Surrogate-model predictions for materials that may not exist (not simulated directly):

crystal, space group, system, method, surface energy γ [J/m²]
(20-1)-oriented La3Cu2Zn2 surface, "C2/m, No. 12", -, ML-r²SCAN, 0.88
(11-20)-oriented Mg4TiMn6Ru3O18 surface, "P3m1, No. 156", -, ML-r2SCAN+U, 1.49
(010)-oriented Ba2GeTe4 surface, "Ama2, No. 40", -, ML-r2SCAN+rVV10, 0.39
(112)-oriented Sr3Mn4Al2As6 surface, "Pnma, No. 62", -, ML-r2SCAN+rVV10, 0.93
(210)-oriented Tl2In4Ga4Te19 surface, "P-4, No. 81", -, ML-r²SCAN, 0.22
ZnAl7Nb8O31F, Cm, (10-1) surface, ML-r²SCAN, 0.99
(110)-oriented Zn3Pb surface, "Pm-3m, No. 221", -, ML-r²SCAN, 0.35
(001)-oriented BaRhSnGe surface, "P4/nmm, No. 129", -, ML-r²SCAN, 0.50
(121)-oriented Mn5Co6Ni4Pt10 surface, "P4/m, No. 83", -, ML-r²SCAN, 1.94
(10-14)-oriented AcMoN3 surface, "R3c, No. 161", -, ML-r²SCAN, 1.35
(101)-oriented K2Pr3Sm3GaAuS13 surface, "P-1, No. 2", -, ML-r2SCAN+rVV10, 0.57
PtTi2Nb3, Cmmm, (100) surface, ML-GGA-PBEsol, 2.33
HfZnIn, P-62m, (30-32) surface, ML-r²SCAN, 1.22
(10-11)-oriented Zn5Te4Se surface, "R3m, No. 160", -, ML-r²SCAN, 0.40
(11-1)-oriented SnS5 surface, "P2/m, No. 10", -, ML-r2SCAN+rVV10, 0.20
MgInBr3, Pnma, (103) surface, ML-r2SCAN+rVV10, 0.25
(10-11)-oriented Ac3AgSiS7 surface, "P63, No. 173", -, ML-r²SCAN, 0.71
V4MoC4, I4/m, (130) surface, ML-r²SCAN, 1.98
(001)-oriented NbSc surface, "I41/a, No. 88", -, ML-r²SCAN, 1.48
(210)-oriented LaSiP3 surface, "Pna21, No. 33", -, ML-r2SCAN+rVV10, 0.88
(010)-oriented NaSr3GaSb2Te2 surface, "P21/c, No. 14", -, ML-r2SCAN+rVV10, 0.55
(110)-oriented KHo3Te2 surface, "Immm, No. 71", -, ML-r2SCAN+rVV10, 0.54
(110)-oriented GdPt2 surface, "P4mm, No. 99", -, ML-r²SCAN, 1.40
(10-10)-oriented Zr2P surface, "P-62m, No. 189", -, ML-r²SCAN, 1.73
Sb2(LaO3)2(LaO4), C2/c, (100) surface, ML-r²SCAN, 0.88
(103)-oriented LiPr2O3 surface, "Immm, No. 71", -, ML-r²SCAN, 0.93
(100)-oriented BaBeSnSe4 surface, "Fdd2, No. 43", -, ML-r2SCAN+rVV10, 0.46
(311)-oriented Mg2IrSn surface, "F-43m, No. 216", -, ML-r²SCAN, 0.91
(001)-oriented Pr4AlSi3 surface, "Pmm2, No. 25", -, ML-r²SCAN, 0.77
(010)-oriented Na2PtS2 surface, "Cmc21, No. 36", -, ML-r²SCAN, 0.57
(100)-oriented K5CI4 surface, "P42/n, No. 86", -, ML-r²SCAN, 0.16
(10-14)-oriented CuAu2Zn4 surface, "R-3m, No. 166", -, ML-r²SCAN, 0.98